Calculated results with some random noise added

{"compound": "wurtzite GaN", "system": "1NN complex of one C atom in place of a host Ga atom with one Li atom in place of a host Ga atom", "method": "approximate HSE06", "binding energy when E_F lies at mid-gap [eV]": 1.16}